Surrogate-model predictions

Task: estimate the ML-estimated HSE06 result for the Te_As-Ti_Ga pair in zinc-blende GaAs (remark: shallow levels aren't counted).
Answer: ε(+2/+1) − E_V 0.21 eV

Q: What does ML-HSE06 give for Zr occupying one Al site and Co at an interstitial site side by side in 2H-AlN (remark: shallow levels aren't counted)?
A: The transition level above valence band (-1/-2) is 5.58 eV.

Task: estimate the ML-estimated HSE06 result for the W_Si-Mn_i pair in Si2N2O in Cmc21.
Answer: binding energy (positive if they attract) (W_Si(0) + Mn_i(0) → W_Si–Mn_i(0)) 1.16 eV

Task: estimate the estimated r2SCAN result for Al on interstitial sites in the -1 charge state in Si3N4 (β-phase).
Answer: migration barrier 0.58 eV

Task: estimate the estimated HSE06 result for Sc on La's site next to Y on La's site in hexagonal La2O3 (remark: shallow levels aren't counted).
Answer: transition level for 0/-1 relative to the VBM 5.04 eV

Task: estimate the surrogate r2SCAN result for Y_Si with a neighbouring V_Si in charge state -2 in Si in Fd-3m (diamond-cubic).
Answer: energy barrier for diffusion (excluding formation) 2.46 eV

Q: What does ML-estimated HSE06 give for a single Al atom replacing Si adjacent to a single Cr interstitial in 3C-SiC (remark: shallow levels aren't counted)?
A: The energy of the +1/0 transition above the valence band top is 1.56 eV.

Task: estimate the ML-estimated HSE06 result for the nearest-neighbour pair of Be on the Si sublattice and the Li_i defect in α-quartz SiO2 in P3221.
Answer: charge-neutral pair binding energy 7.25 eV